Estimates, from a fitted model

Columns: ML-estimated band gap [eV]; ML-estimated melting point T_m [kelvin]; ML-estimated tensile modulus [GPa]; ML-estimated polycrystalline bulk modulus [GPa]; ML-estimated Debye temperature [kelvin]
As2 Ce1 Li2, 0.74, 1500, 84, 50, 305
Pd2SbS1.85Se0.15I3, 1.33, 760, 27.5, 24, 144
Al2 Se5 Zn2 (No. 160), 2.83, 1300, 59, 50, 247
KCrTe2, 0.81, 1200, 53, 36, 213
Au1 Cu1 O2, 1.01, 1100, 64, 90, 223
As1 Pt1 Te3, 0.50, 970, 59, 47, 188
Cu0.1Li0.9GaO2, 3.06, 1600, 129, 100, 520
CsPbBr2.59Cl0.41, 2.43, 800, 19.6, 16, 123
H6 Ho1 I3 Na2 O13, 4.22, 740, 47.5, 35, 279
SnAl4Se7, 2.94, 1300, 43.5, 29, 228
As2 Cs3 Se8 Sm1, 1.64, 930, 20.8, 16, 138
Cs2V4Pd3O14, 1.41, 1200, 44.8, 33, 252
Dy2SiSeO4, 3.33, 1900, 150, 120, 376
InScS2.7Se0.3, 1.98, 1400, 65, 53, 269
Nd3Si2Se7.4S0.6I (No. 15), 2.09, 1400, 56, 45, 211
Ag6 Cd4 Ga6 Sn1 Te17, 1.08, 960, 41.4, 38, 173
Al2 Br6 O1 Pd1, 2.56, 550, 16.2, 11, 138
P1 Pt1 Sb1, 0.27, 1600, 230, 190, 364
LiGa0.05In0.95S2, 3.48, 1300, 46.0, 41, 290
Cd1 In4 Se7 (No. 7), 1.78, 1200, 39.6, 33, 182
Cd4Si0.04Ge0.96S6Co0.005, 2.53, 1300, 50, 46, 227
Ge1 In4 Mg4 Se12, 2.13, 1200, 43.1, 37, 209
LiFeW1.97Os0.03O8, 2.22, 1300, 147, 120, 403
EuAgPO4, 2.84, 1300, 83, 80, 314